Properties predicted by machine learning (not simulated directly)

Calculations on ordered SiSe<sub>1.5</sub>S<sub>0.5</sub> (I2<sub>1</sub>2<sub>1</sub>2<sub>1</sub>) with ML-r2SCAN+rVV10 yield a formation energy of -0.53 eV/atom.